crystal; method; unrelaxed work of adhesion [J/m2]
single-layer ZrSe₃/PdTe₂; ML-r²SCAN+rVV10; 0.32